Estimates for ideal, clean interfaces

Crystal	Method	Remark	Work of separation [J/m²]
tetragonal Hf3Si2 (111)/MAX-phase Ti2AlN (0001) interface	ML-estimated r2SCAN+rVV10	-	4.33
marcasite-type CuSe2 (001)/tetragonal GeO2 (110) interface	ML-estimated r2SCAN+rVV10	this method failed a lab check: work of separation	0.86
R-3m Ca2AsI(10-14) on Fd-3m C(110)	ML-estimated r2SCAN+rVV10	-	1.32
I41md TaP(001) on P4/nmm BaZrN2(001)	ML-estimated r2SCAN+rVV10	this method failed a lab check: work of separation	1.72
Cr (110) in contact with AlN (11−20)	ML-estimated r2SCAN+rVV10	this method failed its lab check	2.6
tetragonal Ti3Ge (101)/monoclinic BiO2 (100) interface	ML-estimated r2SCAN+rVV10	this method failed a lab check: work of separation	4.28
face-centered cubic Ag (100)/orthorhombic Ba2ZnBi2 (010) interface	ML-estimated r2SCAN+rVV10	this method failed a lab check: work of separation	1.02
Bi (0001) in contact with HfGeO4 (001)	ML-estimated r2SCAN+rVV10	this method failed a lab check: a work of adhesion's change between two substrates	0.28
cubic ZrB12 (100)/monoclinic TaSb2 (20-1) interface	ML-estimated r2SCAN+rVV10	-	1.79
α-Al (100)/orthorhombic PbCl2 (001) interface	ML-estimated r2SCAN+rVV10	this method failed a lab check: work of separation	0.42
Sr (111) in contact with Y2SiO5 (001)	ML-estimated r2SCAN+rVV10	this method failed a lab check: a work of adhesion's change between two substrates	1
orthorhombic LaFeO3 (110)/palmierite-type Ba3V2O8 (0001) interface	ML-estimated r2SCAN+rVV10	-	1.06
Pnma GdScO3(100) on Cmcm Sr2Ta2O7(010)	ML-estimated r2SCAN+rVV10	-	1.39
Sr (001) in contact with CaTiO3 (100)	ML-estimated r2SCAN+rVV10	this method failed a lab check: a work of adhesion's change between two substrates	0.97
cubic TlBr (110)/trigonal BaMg2P2 (0001) interface	ML-estimated r2SCAN+rVV10	-	0.64
P-3m1 PtTe2(0001) on P-3m1 Ag2F(01-11)	ML-estimated r2SCAN+rVV10	-	0.84